Surrogate-model predictions

compound & functional & remark & ideal work of separation (W_sep) [J/m²] \\
\hline
yttrium oxyfluoride (01-12) [R-3m]/calcium orthostannate (010) [Pbam] junction & estimated r2SCAN+rVV10 & - & 1.28 \\
strontium disulfide (112) [I4/mcm]/barium zinc fluoride (010) [Cmc21] junction & estimated r2SCAN+rVV10 & - & 0.88 \\
trivanadium silicide (110) [Pm-3n]/triiron aluminide (110) [Fm-3m] junction & estimated r2SCAN+rVV10 & - & 4.35 \\
vanadium(110) [Im-3m]/diplatinum silicide (100) [I4/mmm] junction & estimated r2SCAN+rVV10 & - & 4.72 \\
ditantalum boride (211) [I4/mcm]/iridium(111) [Fm-3m] junction & estimated r2SCAN+rVV10 & - & 5.95 \\
Fm-3m Al(100) on Pm-3m LaMg(100) & estimated r2SCAN+rVV10 & - & 2.21 \\
Im-3m Cr(111) on Cmcm ZrSi(010) & estimated r2SCAN+rVV10 & - & 3.08 \\
Fm-3m HoTe(100) on Fm-3m ErSb(100) & estimated r2SCAN+rVV10 & - & 1.43 \\
LaRh(010) [Cmcm]/PrCd(110) [Pm-3m] junction & estimated r2SCAN+rVV10 & - & 1.53 \\
Pnma IrSi(011) on P6/mmm SrPd5(10-10) & estimated r2SCAN+rVV10 & - & 3.28 \\
TmTl(100) [Pm-3m]/Pd3S(001) [Cmcm] junction & estimated r2SCAN+rVV10 & - & 4.08 \\
P-3m1 SnS2(0001) on R-3m RbTbSe2(0001) & estimated r2SCAN+rVV10 & - & 0.34 \\
P63/mmc MnSb(10-10) on R-3m NaInSe2(11-20) & estimated r2SCAN+rVV10 & this method failed a lab check: work of separation & 0.9 \\
copper dialuminide (110) [I4/mcm]/cobalt(110) [Fm-3m] junction & estimated r2SCAN+rVV10 & - & 4.04 \\
Pnma BeAl2O4(100) on P-3m1 Mg3Sb2(10-11) & estimated r2SCAN+rVV10 & - & 1.88 \\
CuAu(101) [P4/mmm]/BaZrN2(001) [P4/nmm] junction & estimated r2SCAN+rVV10 & this method failed a lab check: work of separation & 1.07 \\